# Estimates from a network trained on simulations (not first-principles results)

We ran ML-r2SCAN+rVV10 with HSE06 band edges on a zinc thioaluminate (110)/boron phosphide (110) junction and found that its ΔEv (film relative to the substrate) is -1.40 eV.